# Approximate values from a learned model for materials that may not exist (not calculations)

ML-r²SCAN+rVV10 with HSE06 band edges run on Pnma HfSi(001) on I41/a CaZnF4(112) (remark: this method failed a lab check) finished: n-type SBH = 1.47 eV
ML-r²SCAN+rVV10 with HSE06 band edges run on perovskite Ti3AlC (100)/C-type Pr2O3 (100) interface (remark: this method failed a lab check; 4f levels left out) finished: n-type SBH = 1.23 eV
ML-r²SCAN+rVV10 with HSE06 band edges run on rhombohedral Bi (01-12)/cubic La2Hf2O7 (110) interface (remark: this method failed a lab check) finished: n-type SBH = 2.83 eV
ML-r²SCAN+rVV10 with HSE06 band edges run on Pm-3m ScAl3(100) on F-43m BAs(100) (remark: this method failed a lab check) finished: n-type SBH = 1.32 eV